CuGa3As2Te2 [#115], O on the As site by ML-r²SCAN+rVV10 with HSE06 band edges (remark: further charges may be stable) → trap level Et − Ev (-/0) 0.4 eV
Ba2P2Se6 (barium hexaselenohypodiphosphate) [#14], B on the Se site by ML-HSE06 (remark: further charges may be stable) → trap level Et − Ev (-/0) 1.7 eV